Crystal	Space group	System	Functional	Remark	Result
Hf3Sc9Ta6Tl4Tc2	Pm, monoclinic	-	ML-r2SCAN meta-GGA	-	formation energy -0.16 eV/atom
C28H40S2	P-1, triclinic	-	ML-r²SCAN+rVV10	-	shear modulus 5.0 GPa
Y2C	Fd-3m	neutral Y vacancy, Y-rich	ML-r2SCAN meta-GGA	-	formation energy E_f 3.72 eV
AuV	P63/mmc, hexagonal	-	ML-DFT-LDA	-	formation energy -0.02 eV/atom
C13H18ClNO	P-1	(10-1) surface	ML-RPBE	-	CO adsorption energy using the revised PBE functional of Hammer, Hansen and Nørskov -0.02 eV
GaB15Se16	P-3m1, trigonal	-	ML-r²SCAN+rVV10 and PBEsol+U	-	high-frequency relative permittivity 7.32
CaLa2AlO5Cl	P4/nmm	-	ML-r²SCAN+rVV10	-	formation energy -3.51 eV/atom
RuO2(100) [P42/mnm]/Bi12SiO20(110) [I23] Schottky contact	-	-	ML-r²SCAN+rVV10 with HSE06 band edges	this method failed a lab check	electron barrier height 1.98 eV
Ti2Ga on SiGe(110)	-	-	ML-r2SCAN meta-GGA	-	interface energy per unit area 0.38 J/m2
FeON	I4/mmm	Fe migration by the vacancy mechanism, charge: 2, path: the easiest	ML-r²SCAN on a learned potential's paths	-	migration energy ΔEm 1.11 eV
TbZnGe	P63/mmc, hexagonal	-	ML-r2SCAN meta-GGA	-	bulk modulus B0 87 GPa
K2Ga3Br2F6	P21/c	-	ML-r²SCAN+U and HSE06	-	total (electronic + ionic) dielectric constant 7.8